{"formula": "ML SnO/In(001) interface", "xc": "ML-r2SCAN+rVV10", "unrelaxed interfacial cleavage energy [J m-2]": 0.34}
{"formula": "ML SnO/NbN(100) interface", "xc": "ML-r2SCAN+rVV10", "unrelaxed interfacial cleavage energy [J m-2]": 1.16}
{"formula": "ML arsenene/Ir(111) interface", "xc": "ML-r2SCAN+rVV10", "unrelaxed interfacial cleavage energy [J m-2]": 1.99}
{"formula": "ML ZrSe3/Cu(100) interface", "xc": "ML-r2SCAN+rVV10", "unrelaxed interfacial cleavage energy [J m-2]": 1.57}
{"formula": "monolayer HfS2 on VN(100)", "xc": "ML-r2SCAN+rVV10", "unrelaxed interfacial cleavage energy [J m-2]": 0.75}
{"formula": "ML ZrS3/Y(0001) interface", "xc": "ML-r2SCAN+rVV10", "unrelaxed interfacial cleavage energy [J m-2]": 5.94}
{"formula": "ML GaS/AuAl2(111) interface", "xc": "ML-r2SCAN+rVV10", "unrelaxed interfacial cleavage energy [J m-2]": 0.32}
{"formula": "ML GaSe/HfSiS interface", "xc": "ML-r2SCAN+rVV10", "unrelaxed interfacial cleavage energy [J m-2]": 0.27}
{"formula": "ML ZrS2/Ga(010) interface", "xc": "ML-r2SCAN+rVV10", "unrelaxed interfacial cleavage energy [J m-2]": 0.86}
{"formula": "ML BiOI/NiAl(110) interface", "xc": "ML-r2SCAN+rVV10", "unrelaxed interfacial cleavage energy [J m-2]": 0.29}
{"formula": "ML MoTe2/TiS2 interface", "xc": "ML-r2SCAN+rVV10", "unrelaxed interfacial cleavage energy [J m-2]": 0.32}
{"formula": "ML MoSi2N4/RuO2(110) interface", "xc": "ML-r2SCAN+rVV10", "unrelaxed interfacial cleavage energy [J m-2]": 0.39}
{"formula": "ML GeSe/Pt(110) interface", "xc": "ML-r2SCAN+rVV10", "unrelaxed interfacial cleavage energy [J m-2]": 3.64}
{"formula": "ML WSi2N4/Au(111) interface", "xc": "ML-r2SCAN+rVV10", "unrelaxed interfacial cleavage energy [J m-2]": 0.49}
{"formula": "ML BiOCl/Tl(0001) interface", "xc": "ML-r2SCAN+rVV10", "unrelaxed interfacial cleavage energy [J m-2]": 0.33}
{"formula": "monolayer GaSe on ZrSiSe", "xc": "ML-r2SCAN+rVV10", "unrelaxed interfacial cleavage energy [J m-2]": 0.26}
{"formula": "ML PdS2/Co(0001) interface", "xc": "ML-r2SCAN+rVV10", "unrelaxed interfacial cleavage energy [J m-2]": 2.22}
{"formula": "ML PtS2/IrTe2 interface", "xc": "ML-r2SCAN+rVV10", "unrelaxed interfacial cleavage energy [J m-2]": 0.33}
{"formula": "monolayer h-BN on TiN(110)", "xc": "ML-r2SCAN+rVV10", "unrelaxed interfacial cleavage energy [J m-2]": 0.73}
{"formula": "ML ZrS3/Pt(110) interface", "xc": "ML-r2SCAN+rVV10", "unrelaxed interfacial cleavage energy [J m-2]": 2.29}
{"formula": "monolayer SnSe2 on RuO2(110)", "xc": "ML-r2SCAN+rVV10", "unrelaxed interfacial cleavage energy [J m-2]": 0.38}
{"formula": "ML h-BN/RuAl(110) interface", "xc": "ML-r2SCAN+rVV10", "unrelaxed interfacial cleavage energy [J m-2]": 0.40}
{"formula": "ML SnSe/Ga(010) interface", "xc": "ML-r2SCAN+rVV10", "unrelaxed interfacial cleavage energy [J m-2]": 1.05}
{"formula": "ML ZrS3/VN(100) interface", "xc": "ML-r2SCAN+rVV10", "unrelaxed interfacial cleavage energy [J m-2]": 0.71}
{"formula": "ML Bi2Se3/Ti3C2Cl2 interface", "xc": "ML-r2SCAN+rVV10", "unrelaxed interfacial cleavage energy [J m-2]": 0.23}
{"formula": "ML PbI2/Cu(111) interface", "xc": "ML-r2SCAN+rVV10", "unrelaxed interfacial cleavage energy [J m-2]": 0.42}
{"formula": "ML MoS2/WSi2(110) interface", "xc": "ML-r2SCAN+rVV10", "unrelaxed interfacial cleavage energy [J m-2]": 0.95}
{"formula": "monolayer WS2 on ZrTe2", "xc": "ML-r2SCAN+rVV10", "unrelaxed interfacial cleavage energy [J m-2]": 0.27}
{"formula": "monolayer SnSe2 on ZrC(100)", "xc": "ML-r2SCAN+rVV10", "unrelaxed interfacial cleavage energy [J m-2]": 0.89}
{"formula": "monolayer ZrS2 on NbN(100)", "xc": "ML-r2SCAN+rVV10", "unrelaxed interfacial cleavage energy [J m-2]": 1.72}
{"formula": "ML ZrNCl/IrTe2 interface", "xc": "ML-r2SCAN+rVV10", "unrelaxed interfacial cleavage energy [J m-2]": 0.22}
{"formula": "ML ZrNCl/Ti3C2Cl2 interface", "xc": "ML-r2SCAN+rVV10", "unrelaxed interfacial cleavage energy [J m-2]": 0.23}